Calculated results with some random noise added

Q: What does approximate HSE06 give for the V_O defect in the first coordination shell of the O vacancy in m-HfO2 (remark: at or just beyond a band edge in HSE06)?
A: The thermodynamic charge transition level (-3/-4) from the valence band is 6.27 eV.